# Output of a DFT surrogate for possibly hypothetical materials (not simulated directly)

ML-r2SCAN+U predicts that Ni2ZrO4(1 1 -3) (P21/c, no. 14) (from the bulk band edges) has an ionization potential of 6.3 eV.
ML-HSE06 gives the (110) surface of GeO2 (Fd-3m) (from the bulk band edges) an ionization potential of 10.3 eV.
ML-r2SCAN predicts that BaAg2SnF8(0 0 1) (P2/m, no. 10) (from the bulk band edges) has an ionization potential of 5.2 eV.
ML-r2SCAN gives Ga(IO3)3(11-20) (P63, no. 173) (from the bulk band edges) an ionization potential of 8.2 eV.
ML-r2SCAN+rVV10 predicts that NaNH2(1 1 1) (P21/m, no. 11) (from the bulk band edges) has an ionization potential of 4.1 eV.
ML-r2SCAN gives the (100) surface of CaZr4N6 (Cmcm) (from the bulk band edges) an ionization potential of 4.2 eV.
ML-r2SCAN+rVV10 gives GePS3(10-14) (R-3, no. 148) (from the bulk band edges) an ionization potential of 5.8 eV.
ML-r2SCAN predicts that Zr2O3(OH)2(0 0 1) (P21/c, no. 14) (from the bulk band edges) has an ionization potential of 6.9 eV.
ML-HSE06 predicts that the (001) surface of SrTm2S4 (Pnma) (from the bulk band edges) (remark: 4f levels left out) has an ionization potential of 6.4 eV.
ML-r2SCAN predicts that the (100) surface of Y2Mo2O9 (Pbcn) (from the bulk band edges) has an ionization potential of 7.8 eV.
ML-r2SCAN gives InZr2SiN5(1 0 0) (P21/c, no. 14) (from the bulk band edges) an ionization potential of 5.4 eV.
ML-r2SCAN gives Y2Cr4O15(0 1 0) (P21/c, no. 14) (from the bulk band edges) an ionization potential of 8.8 eV.
ML-r2SCAN gives ZnWO3F2(1 0 -4) (P21/m, no. 11) (from the bulk band edges) an ionization potential of 8.7 eV.
ML-HSE06 predicts that Ba2PO3N(0 1 0) (Pnma, no. 62) (from the bulk band edges) has an ionization potential of 5.1 eV.
ML-HSE06 predicts that LaCuO2(10-10) (P63/mmc, no. 194) (from the bulk band edges) has an ionization potential of 5.5 eV.
ML-r2SCAN gives Fe2V2O7(0 1 0) (C2/m, no. 12) (from the bulk band edges) an ionization potential of 5.3 eV.
ML-HSE06 predicts that the (11-28) surface of Na2ThP2 (P-3m1) (from the bulk band edges) has an ionization potential of 4.0 eV.
ML-HSE06 predicts that ThS2(1 0 0) (Pnma, no. 62) (from the bulk band edges) has an ionization potential of 6.7 eV.
ML-HSE06 predicts that Tc3Se4F(0 1 0) (P-1, no. 2) (from the bulk band edges) has an ionization potential of 6.1 eV.
ML-HSE06 predicts that MgCd2Te3(0 1 0) (Cc, no. 9) (from the bulk band edges) has an ionization potential of 6.0 eV.
ML-r2SCAN gives NdSc2O4Cl(1 0 2) (P4/mmm, no. 123) (from the bulk band edges) (remark: 4f levels left out) an ionization potential of 6.1 eV.
ML-HSE06 predicts that HgV2O2F8(0 1 0) (P-1, no. 2) (from the bulk band edges) has an ionization potential of 10.4 eV.
ML-r2SCAN gives Li2SiO3(0 0 1) (P212121, no. 19) (from the bulk band edges) an ionization potential of 6.6 eV.
ML-r2SCAN+U gives FeWO3N(0 0 1) (P-1, no. 2) (from the bulk band edges) an ionization potential of 7.0 eV.
ML-HSE06 predicts that the (01-12) surface of InAlCO (R-3m) (from the bulk band edges) has an ionization potential of 4.6 eV.
ML-r2SCAN gives EuTi4(PO4)6(0001) (R-3, no. 148) (from the bulk band edges) an ionization potential of 5.6 eV.
ML-r2SCAN gives Ac2Bi4O9(1 0 -1) (C2, no. 5) (from the bulk band edges) an ionization potential of 4.6 eV.
ML-HSE06 gives Na3Be2Al4CuSe10(13-42) (P63/m, no. 176) (from the bulk band edges) an ionization potential of 5.8 eV.
ML-HSE06 predicts that BaMn2OTe2(1 0 1) (Imm2, no. 44) (from the bulk band edges) has an ionization potential of 4.9 eV.
ML-HSE06 predicts that the (110) surface of Lu2ZnS4 (Fd-3m) (from the bulk band edges) has an ionization potential of 6.5 eV.
ML-r2SCAN+U predicts that PdF4(1 0 1) (I41/a, no. 88) (from the bulk band edges) has an ionization potential of 9.9 eV.
ML-HSE06 gives the (001) surface of Sr3AsP (Pnma) (from the bulk band edges) an ionization potential of 2.9 eV.